| formula | functional | remark | predicted gap without tail states [eV] |
|---|---|---|---|
| amorphous Si17As16Te67 | ML-HSE06 | a learned potential made the glass | 1.50 |